Approximate values: calculated results with some random noise added.

Note on In migration by the vacancy mechanism in Y2O3 (Ia-3, bixbyite, on Y's site, paired with a vacancy of Y, charge -3): barrier to long-range migration in three dimensions with approximate DFT-r2SCAN is 2.1 eV.
Next is Cr migration by the interstitial mechanism in HfO2 (Pca21, polar orthorhombic, charge 0, unpaired electrons: 2) (remark: If the spin changes on the way, to 4 unpaired electrons, the barrier in r2SCAN could be as low as 1.75 eV; If the spin changes on the way, to 4 unpaired electrons, the barrier in HSE06 could be as low as 1.60 eV), where approximate DFT-r2SCAN puts the migration barrier height along [0 0 1] at 2.75 eV.
The approximate DFT-r2SCAN value of the barrier to long-range migration in three dimensions for B migration by the interstitial mechanism in Cu2O (Pn-3m, cuprite, charge -1) (remark: The program warned of excitonic_instability at the lowest form or on the highest hop, so an electronic state may not be the lowest; The lowest form's or the saddle's largest moves, in the smaller cell and then in HSE06, add up to over 0.8 Å, so HSE06's value is less sure) is about 1.74 eV.
Using approximate DFT-HSE06, we find that the migration barrier height along [0 0 1] for He_i diffusion in orthorhombic disilicon dinitride oxide (Cmc21, neutral charge state) is about 0.4 eV.
The migration barrier height along [0 1 0] that approximate DFT-r2SCAN assigns to He_i diffusion in orthorhombic yttrium trifluoride (Pnma, neutral charge state) is about 0.26 eV.
For the barrier to long-range migration in three dimensions of N migration by the vacancy mechanism in AlAs (F-43m, zinc-blende, on As's site, paired with a vacancy of As, charge -1), approximate DFT-r2SCAN yields 2.28 eV.
